Learned estimates of DFT results for materials that may not exist (not first-principles results)

Compound; Symmetry; Method; Spin-splitting energy ΔE (CB) [meV]
CaPb2P2; P6_3/mmc, #194; ML-r²SCAN+SOC; 0.0